Surrogate-model predictions

We ran ML-estimated r2SCAN+rVV10 on a cubic NbC(100)/cubic NdCd(100) junction and found that its ideal work of separation is 2.19 J/m2.

We ran ML-estimated r2SCAN+rVV10 on a hexagonal WC(10-10)/hexagonal Ti2AlN(10-10) junction and found that its ideal work of separation is 3.09 J/m2.

We ran ML-estimated r2SCAN+rVV10 on a monoclinic Te2O5(10-1)/tetragonal Ba2ZnN2(101) junction and found that its ideal work of separation is 0.83 J/m2.

We ran ML-estimated r2SCAN+rVV10 on P42/mnm TiO2(110) on F-43m CuI(110) and found that its ideal work of separation is 0.26 J/m2.

We ran ML-estimated r2SCAN+rVV10 on R-3 MnTiO3(01-12) on Fm-3m Rb2Se(110) and found that its ideal work of separation is 0.6 J/m2.

When Pmn21 Cu3AsS4(010) on R-3m GaGeTe(0001) is calculated with ML-estimated r2SCAN+rVV10, the ideal work of separation is 0.29 J/m2.

When a cubic TmTl(111)/trigonal Ta2N(0001) junction is calculated with ML-estimated r2SCAN+rVV10, the ideal work of separation is 3.27 J/m2.

When Pm-3m SmRh(100) on P63/mmc Re(10-11) is calculated with ML-estimated r2SCAN+rVV10, the ideal work of separation is 4.7 J/m2.

We ran ML-estimated r2SCAN+rVV10 on a cubic LaRu2(100)/cubic YRh2(100) junction and found that its ideal work of separation is 4.12 J/m2.

When a tetragonal ThCl4(001)/cubic SrO(100) junction is calculated with ML-estimated r2SCAN+rVV10, the ideal work of separation is 0.77 J/m2.

We ran ML-estimated r2SCAN+rVV10 on a trigonal Ta2C(0001)/cubic GaAs(110) junction (remark: this method failed a lab check: work of separation) and found that its ideal work of separation is 2.82 J/m2.

We ran ML-estimated r2SCAN+rVV10 on a cubic Fe(111)/cubic LaSn3(111) junction and found that its ideal work of separation is 2.5 J/m2.

We ran ML-estimated r2SCAN+rVV10 on an orthorhombic Ca3AsN(110)/cubic Rb2PtCl6(111) junction and found that its ideal work of separation is 1.21 J/m2.

We ran ML-estimated r2SCAN+rVV10 on a trigonal ZrTe2(0001)/monoclinic HfS3(001) junction (remark: this method failed a lab check: work of separation) and found that its ideal work of separation is 0.28 J/m2.

We ran ML-estimated r2SCAN+rVV10 on a cubic RuAl(111)/cubic Mo3Ga(100) junction and found that its ideal work of separation is 5.49 J/m2.

When a hexagonal Ti3SiC2(0001)/orthorhombic Cu3Al(100) junction is calculated with ML-estimated r2SCAN+rVV10, the ideal work of separation is 4.14 J/m2.

When a cubic Au(100)/orthorhombic InVO4(010) junction is calculated with ML-estimated r2SCAN+rVV10 (remark: this method failed a lab check: work of separation), the ideal work of separation is 0.68 J/m2.

We ran ML-estimated r2SCAN+rVV10 on a film of Cu(111) on Re-terminated ReB2(0001) (remark: this method has passed no lab check, and failed one on pairs that react) and found that its ideal work of separation is 4.06 J/m2.

When I4/mcm Cr5B3(112) on Immm Rb2PtS2(011) is calculated with ML-estimated r2SCAN+rVV10 (remark: this method failed a lab check: work of separation), the ideal work of separation is 1.5 J/m2.

We ran ML-estimated r2SCAN+rVV10 on Pm-3m ScAl3(100) on Fd-3m LaPt2(100) and found that its ideal work of separation is 3.46 J/m2.

When an orthorhombic CrB(021)/rhombohedral KLaO2(0001) junction is calculated with ML-estimated r2SCAN+rVV10 (remark: this method failed a lab check: work of separation), the ideal work of separation is 0.68 J/m2.

We ran ML-estimated r2SCAN+rVV10 on P6/mmm ThNi2(10-10) on Fm-3m TiN(100) and found that its ideal work of separation is 2.56 J/m2.

We ran ML-estimated r2SCAN+rVV10 on an orthorhombic CuSe2(010)/rhombohedral CaSnF6(11-20) junction (remark: this method failed a lab check: work of separation) and found that its ideal work of separation is 0.27 J/m2.

When a cubic LaZn(110)/orthorhombic Hf3AlN(021) junction is calculated with ML-estimated r2SCAN+rVV10, the ideal work of separation is 2.54 J/m2.